Surrogate-model predictions

[ML-HSE06 hybrid DFT] zinc-blende AlAs (F-43m, #216), Co-O pair (Co_i–O_As): binding energy (positive if they attract) (O_As(-1) + Co_i(+1) → O_As–Co_i(0)) = 1.22 eV
[ML-predicted HSE06 hybrid DFT] zinc-blende GaP, Zn-W pair (Zn_Ga–W_Ga): binding energy (positive if they attract) (W_Ga(+1) + Zn_Ga(-1) → W_Ga–Zn_Ga(0)) = 0.41 eV
[surrogate HSE06 hybrid DFT] C (Fd-3m, #227), Na-B pair (Na_i–B_C): binding energy (positive if they attract) (between neutral defects) = 6.55 eV
[surrogate HSE06 hybrid DFT] A-type La2O3, N-C pair (N_O–C_O) (remark: shallow levels aren't counted): transition level above valence band (-1/-3) = 3.93 eV
[ML-predicted HSE06 hybrid DFT] zinc-blende GaSb (F-43m), Ta on Ga's site next to Ti on Ga's site: binding energy (positive if they attract) (Fermi level at the valence band's top) = 0.07 eV
[ML-predicted HSE06 hybrid DFT] 4H-SiC, N-B pair (N_i–B_C) (remark: shallow levels aren't counted): transition level above valence band (0/-1) = 2.34 eV
[ML-HSE06 hybrid DFT] α-quartz GeO2 (P3_121, #152), Mo interstitial migration, charge state +2: migration barrier = 1.24 eV
[ML-HSE06 hybrid DFT] h-BN, P-Ag pair (P_N–Ag_B) (remark: shallow levels aren't counted): transition level above valence band (0/-1) = 2.72 eV
[estimated HSE06 hybrid DFT] zinc-blende CdTe (F-43m, #216), vacancy-mediated C diffusion on the Te sublattice, charge state -2: migration barrier = 2.07 eV
[estimated HSE06 hybrid DFT] baddeleyite (ZrO2), Ti-I pair (Ti_Zr–I_O) (remark: shallow levels aren't counted): transition level above valence band (-1/-2) = 4.98 eV
[estimated HSE06 hybrid DFT] baddeleyite-type HfO2, H-Se pair (H_i–Se_O): binding energy (positive if they attract) (Se_O(+4) + H_i(+1) → Se_O–H_i(+5)) = -0.55 eV
[ML-HSE06 hybrid DFT] wurtzite AlN (P63mc), Mn on Al's site next to Zn on Al's site (remark: shallow levels aren't counted): transition level above valence band (+1/0) = 1.1 eV
[ML-estimated HSE06 hybrid DFT] tungstenite (WS2) (P6_3/mmc, #194), F-Cl pair (F_S–Cl_S): binding energy (positive if they attract) (between neutral defects) = 0.68 eV
[ML-HSE06 hybrid DFT] α-Al2O3 (R-3c), interstitial C next to interstitial F (remark: shallow levels aren't counted): transition level below conduction band (+3/+1) = 5.59 eV
[ML-predicted HSE06 hybrid DFT] zinc-blende ZnS (F-43m), Hf on Zn's site next to W on Zn's site: binding energy (positive if they attract) (Fermi level at mid-gap) = -0.05 eV
[ML-HSE06 hybrid DFT] alpha-quartz SiO2 (P3221), interstitial Fe next to interstitial Fe (remark: shallow levels aren't counted): transition level above valence band (+3/+2) = 0.52 eV
[ML-HSE06 hybrid DFT] zinc-blende GaAs (F-43m), B on Ga's site next to Re on Ga's site: binding energy (positive if they attract) (Fermi level at the valence band's top) = -0.03 eV
[ML-estimated HSE06 hybrid DFT] diamond cubic Si, N-Ga pair (N_i–Ga_Si): binding energy (positive if they attract) (Fermi level at mid-gap) = 0.86 eV
[estimated HSE06 hybrid DFT] zinc-blende Si0.5Ge0.5, defect pair of a Si vacancy and vanadium substituting for Si, an ordered alloy: binding energy (positive if they attract) (vanadium_Si(0) + v_Si(-1) → vanadium_Si–v_Si(-1)) = 0.52 eV
[ML-estimated HSE06 hybrid DFT] ZnGaInO4 (P2/m, #10), Ta-Ca pair (Ta_Ga–Ca_Ga), an ordered alloy: binding energy (positive if they attract) (Ca_Ga(-1) + Ta_Ga(+2) → Ca_Ga–Ta_Ga(+1)) = 0.87 eV
[ML-HSE06 hybrid DFT] wurtzite GaN, W-Sn pair (W_Ga–Sn_Ga) (remark: shallow levels aren't counted): transition level above valence band (+2/+1) = 2.52 eV
[ML-HSE06 hybrid DFT] diamond-cubic Ge (Fd-3m, #227), Cu-Bi pair (Cu_i–Bi_Ge): binding energy (positive if they attract) (Fermi level at the conduction band's bottom) = -0.04 eV
[surrogate HSE06 hybrid DFT] MgO (Fm-3m, #225), Zr-B pair (Zr_Mg–B_Mg): binding energy (positive if they attract) (between neutral defects) = 1.56 eV
[ML-predicted HSE06 hybrid DFT] Si2N2O (Cmc21), Mn on Si's site next to a vacancy of N (remark: shallow levels aren't counted): transition level above valence band (-2/-3) = 5.71 eV
[estimated HSE06 hybrid DFT] C-type Y2O3, Li-Se pair (Li_i–Se_O): binding energy (positive if they attract) (Fermi level at mid-gap) = 0.19 eV
[surrogate r2SCAN meta-GGA] β-Si3N4 (P6_3/m, #176), Ga interstitial migration, charge state -1: migration barrier = 0.24 eV
[ML-predicted HSE06 hybrid DFT] cubic Sc2O3, Sr-Ge pair (Sr_Sc–Ge_Sc): binding energy (positive if they attract) (Fermi level at the conduction band's bottom) = -0.45 eV
[ML-predicted HSE06 hybrid DFT] rutile SnO2 (P42/mnm), Mg on Sn's site next to a vacancy of O (remark: shallow levels aren't counted): transition level above valence band (+2/+1) = 0.31 eV
[ML-HSE06 hybrid DFT] wurtzite ZnO (P6_3mc, #186), defect pair of a vanadium interstitial and Nb substituting for Zn: binding energy (positive if they attract) (Nb_Zn(+2) + vanadium_i(+2) → Nb_Zn–vanadium_i(+4)) = -1.36 eV
[surrogate HSE06 hybrid DFT] ordered Hf0.5Zr0.5O2 (Pc, #7), Ta-Na pair (Ta_Hf–Na_Zr), an ordered alloy: binding energy (positive if they attract) (Na_Zr(-3) + Ta_Hf(-3) → Na_Zr–Ta_Hf(-6)) = -0.94 eV
[ML-estimated HSE06 hybrid DFT] bixbyite In2O3, Te-Hf pair (Te_O–Hf_In): binding energy (positive if they attract) (between neutral defects) = 0 eV